Predictions of a model fitted to DFT for possibly hypothetical materials.

ML-HSE06 + SOC gives the InP/SiGe (37.5% Ge) heterojunction grown on GaAs(110) (remark: this method failed a lab check) a VBO (InP − Si0.625Ge0.375) of -0.33 eV.

ML-HSE06 + SOC gives MgS0.375Te0.625/Hg0.1875Zn0.8125Te on GaP(110) (remark: this method failed a lab check) a VBO (MgS0.375Te0.625 − Hg0.1875Zn0.8125Te) of -0.93 eV.

ML-HSE06 + SOC gives the In0.3125Al0.25Ga0.4375P/GaAsP (93.75% P) heterojunction grown on AlAs0.875P0.125(001) (remark: this method failed a lab check) a VBO (In0.3125Al0.25Ga0.4375P − GaAs0.0625P0.9375) of -0.29 eV.

ML-HSE06 + SOC gives the InGaSb (31.25% In)/AlAs heterojunction grown on In0.25Ga0.75As(001) (remark: this method failed a lab check) a VBO (In0.3125Ga0.6875Sb − AlAs) of 1.67 eV.

ML-HSE06 + SOC predicts that the GaN/In0.1875Al0.375Ga0.4375N heterojunction grown on ZnO(0001) (remark: this method failed a lab check) has a VBO (GaN − In0.1875Al0.375Ga0.4375N) of 0.11 eV.

ML-HSE06 + SOC predicts that the GaAs/InAsP (12.5% P) heterojunction grown on GaSb(001) (remark: this method failed a lab check) has a VBO (GaAs − InAs0.875P0.125) of 0.35 eV.

ML-HSE06 + SOC gives the AlGaSb (43.75% Al)/Al0.75Ga0.25As0.625P0.375 heterojunction grown on In0.875Ga0.125As(110) (remark: this method failed a lab check) a VBO (Al0.4375Ga0.5625Sb − Al0.75Ga0.25As0.625P0.375) of 0.80 eV.

ML-HSE06 + SOC gives Al0.5625Ga0.4375As/In0.875Ga0.125As on ZnTe(001) (remark: this method failed a lab check) a VBO (Al0.5625Ga0.4375As − In0.875Ga0.125As) of -0.02 eV.

ML-HSE06 + SOC predicts that In0.125Ga0.875As0.125Sb0.875/Al0.25Ga0.75Sb on In0.1875Al0.8125Sb(001) (remark: this method failed a lab check) has a VBO (In0.125Ga0.875As0.125Sb0.875 − Al0.25Ga0.75Sb) of 0.10 eV.

ML-HSE06 + SOC gives the InGaAs (81.25% In)/CdMgS (68.75% Cd) heterojunction grown on InAs0.375P0.625(001) (remark: this method failed a lab check) a VBO (In0.8125Ga0.1875As − Cd0.6875Mg0.3125S) of 1.52 eV.

ML-HSE06 + SOC gives Al0.5625Ga0.4375As/Zn0.75Mg0.25Se0.6875Te0.3125 on Zn0.625Cd0.375Se(001) (remark: this method failed a lab check) a VBO (Al0.5625Ga0.4375As − Zn0.75Mg0.25Se0.6875Te0.3125) of 0.43 eV.

ML-HSE06 + SOC gives the SiGe (28.125% Ge)/SiGe (50% Ge) heterojunction grown on Si0.75Ge0.25(001) (remark: this method failed a lab check) a VBO (Si0.71875Ge0.28125 − Si0.5Ge0.5) of -0.22 eV.

ML-HSE06 + SOC predicts that In0.25Ga0.75As/Al0.4375Ga0.5625Sb on InAs(001) (remark: this method failed a lab check) has a VBO (In0.25Ga0.75As − Al0.4375Ga0.5625Sb) of -0.17 eV.

ML-HSE06 + SOC gives the GaAsSb (75% Sb)/InP heterojunction grown on In0.375Al0.625As(001) (remark: this method failed a lab check) a VBO (GaAs0.25Sb0.75 − InP) of 1.11 eV.

ML-HSE06 + SOC predicts that the In0.125Ga0.875As0.625Sb0.375/InGaP (93.75% In) heterojunction grown on In0.3Ga0.7Sb(110) (remark: this method failed a lab check) has a VBO (In0.125Ga0.875As0.625Sb0.375 − In0.9375Ga0.0625P) of 0.60 eV.

ML-HSE06 + SOC gives the In0.3125Ga0.6875As0.3125Sb0.6875/InAlAs (87.5% In) heterojunction grown on InAs(001) (remark: this method failed a lab check) a VBO (In0.3125Ga0.6875As0.3125Sb0.6875 − In0.875Al0.125As) of 0.53 eV.

ML-HSE06 + SOC predicts that the Hg0.5625Zn0.3125Cd0.125S0.125Se0.875/AlGaAs (43.75% Al) heterojunction grown on GaAs(001) (remark: this method failed a lab check) has a VBO (Hg0.5625Zn0.3125Cd0.125S0.125Se0.875 − Al0.4375Ga0.5625As) of -0.08 eV.

ML-HSE06 + SOC gives the AlAsP (31.25% P)/In0.4375Ga0.5625As0.8125P0.125Sb0.0625 heterojunction grown on InSb(001) (remark: this method failed a lab check) a VBO (AlAs0.6875P0.3125 − In0.4375Ga0.5625As0.8125P0.125Sb0.0625) of -0.36 eV.

ML-HSE06 + SOC predicts that the ZnCdSe (50% Zn)/MgSe heterojunction grown on GaAs0.1875Sb0.8125(001) (remark: this method failed a lab check) has a VBO (Zn0.5Cd0.5Se − MgSe) of 0.85 eV.

ML-HSE06 + SOC gives the HgCdS (50% Hg)/CdSe heterojunction grown on In0.25Ga0.75As(001) (remark: this method failed a lab check) a VBO (Hg0.5Cd0.5S − CdSe) of -0.34 eV.

ML-HSE06 + SOC gives Cd0.625Mg0.375Te/CdSe on In0.25Al0.75Sb(001) (remark: this method failed a lab check) a VBO (Cd0.625Mg0.375Te − CdSe) of 0.52 eV.

ML-HSE06 + SOC gives Si0.5Ge0.4375Sn0.0625/Si0.875Ge0.125 on Si(001) (remark: this method failed a lab check) a VBO (Si0.5Ge0.4375Sn0.0625 − Si0.875Ge0.125) of 0.55 eV.

ML-HSE06 + SOC gives Zn0.6875Cd0.3125Se/Hg0.6875Zn0.3125S0.75Se0.25 on Zn0.75Cd0.25Se(001) (remark: this method failed a lab check) a VBO (Zn0.6875Cd0.3125Se − Hg0.6875Zn0.3125S0.75Se0.25) of -0.02 eV.

ML-HSE06 + SOC gives the AlGaAs (37.5% Al)/Al0.3125Ga0.6875As0.4375Sb0.5625 heterojunction grown on AlAs0.375Sb0.625(001) (remark: this method failed a lab check) a VBO (Al0.375Ga0.625As − Al0.3125Ga0.6875As0.4375Sb0.5625) of -0.24 eV.

ML-HSE06 + SOC gives the In0.125Al0.4375Ga0.4375N/AlGaN (56.25% Al) heterojunction grown on Al0.1875Ga0.8125N(0001) (remark: this method failed a lab check) a VBO (In0.125Al0.4375Ga0.4375N − Al0.5625Ga0.4375N) of 0.25 eV.

ML-HSE06 + SOC predicts that the In0.4375Al0.5625As0.8125P0.1875/In0.8125Ga0.1875As0.5P0.5 heterojunction grown on InP(001) (remark: this method failed a lab check) has a VBO (In0.4375Al0.5625As0.8125P0.1875 − In0.8125Ga0.1875As0.5P0.5) of -0.13 eV.

ML-HSE06 + SOC gives the InAlAs (50% In)/HgZnSe (56.25% Hg) heterojunction grown on GaAs(001) (remark: this method failed a lab check) a VBO (In0.5Al0.5As − Hg0.5625Zn0.4375Se) of 0.19 eV.

ML-HSE06 + SOC predicts that the In0.75Ga0.25As0.5625P0.4375/AlAsSb (18.75% Sb) heterojunction grown on In0.375Al0.625As(001) (remark: this method failed a lab check) has a VBO (In0.75Ga0.25As0.5625P0.4375 − AlAs0.8125Sb0.1875) of 0.12 eV.

ML-HSE06 + SOC gives the AlGaAs (12.5% Al)/GaAsSb (93.75% Sb) heterojunction grown on InP(001) (remark: this method failed a lab check) a VBO (Al0.125Ga0.875As − GaAs0.0625Sb0.9375) of -0.70 eV.

ML-HSE06 + SOC predicts that the AlAsP (31.25% P)/In0.5Al0.5As0.25P0.75 heterojunction grown on In0.5Al0.5As(001) (remark: this method failed a lab check) has a VBO (AlAs0.6875P0.3125 − In0.5Al0.5As0.25P0.75) of 0.04 eV.

ML-HSE06 + SOC gives In0.125Ga0.875P/CdS0.9375Se0.0625 on ZnTe(001) (remark: this method failed a lab check) a VBO (In0.125Ga0.875P − CdS0.9375Se0.0625) of 1.11 eV.

ML-HSE06 + SOC gives the AlGaN (93.75% Al)/In0.0625Al0.1875Ga0.75N heterojunction grown on GaN(0001) (remark: this method failed a lab check) a VBO (Al0.9375Ga0.0625N − In0.0625Al0.1875Ga0.75N) of -0.44 eV.